Estimates from a network trained on simulations for possibly hypothetical materials

| Crystal | Functional | Remark | Density [g/cm³] |
|---|---|---|---|
| amorphous Nb0.37La0.34Al0.29Ox | ML-r²SCAN+rVV10 | a learned potential made the glass | 5.01 |
| amorphous zinc-indium (50 at.% Zn and 50 at.% In) | ML-r²SCAN+rVV10 | a learned potential made the glass | 6.39 |
| amorphous Si78Sr17B5 oxynitride with 59% N | ML-r²SCAN+rVV10 | a learned potential made the glass | 3.08 |
| amorphous Si0.47S0.32Se0.21 | ML-r²SCAN+rVV10 | a learned potential made the glass | 2.48 |
| amorphous Al41La47Se12 | ML-r²SCAN+rVV10 | a learned potential made the glass | 5.19 |
| amorphous Si0.55Ta0.25B0.12Ti0.08 | ML-r2SCAN | a learned potential made the glass | 7.86 |
| amorphous In0.67Sn0.22Ba0.07Ga0.04Ox | ML-r²SCAN+rVV10 | a learned potential made the glass | 6.62 |
| AlSiO$_x$N$_y$ glass (Al:Si = 82:18, O:N = 92:8) | ML-r²SCAN+rVV10 | a learned potential made the glass | 3.05 |